These calculated values have been blurred a little, so none is exact

Q: What does approximate DFT-HSE06 give for interstitial O next to interstitial O in monoclinic HfO2 (P21/c) (remark: O_i–O_i(0) is lower with its parts further apart)?
A: The (−2/0) thermodynamic transition level above the valence band edge is 2.28 eV.

Q: What does approximate DFT-HSE06 give for a Hf–N defect pair (Hf_Y–N_O) in cubic yttrium oxide (Ia-3) (remark: at or just beyond a band edge in HSE06)?
A: The (−2/−1) thermodynamic transition level above the valence band edge is 5.18 eV.

Q: What does approximate DFT-HSE06 give for B at the C position neighboring vanadium at the Si position in 4H-silicon carbide (P6_3mc) (remark: at or just beyond a band edge in HSE06)?
A: The (0/+1) thermodynamic transition level above the valence band edge is -0.52 eV.

Q: What does approximate DFT-HSE06 give for a Hf–vacancy defect pair (Hf_Ga–V_Ga) in β-gallium oxide (C2/m) (remark: the host may rearrange around Hf_Ga–v_Ga(+1); Hf_Ga–v_Ga can rearrange into a lower defect)?
A: The (0/+1) thermodynamic transition level above the valence band edge is 0.87 eV.

Task: estimate the approximate DFT-HSE06 result for B at the Si position (B_Si) in zircon-type hafnium silicate.
Answer: (−1/0) thermodynamic transition level above the valence band edge 1.23 eV

Q: What does approximate DFT-HSE06 give for an Al–La defect pair (Al_Si–La_Zr) in zirconium silicate (ZrSiO4) (I4_1/amd) (remark: Al_Si–La_Zr(+2) can rearrange into a lower defect; the host may rearrange around Al_Si–La_Zr(+2); the host may rearrange around Al_Si–La_Zr(+1))?
A: The (+1/+2) thermodynamic transition level above the valence band edge is 0.8 eV.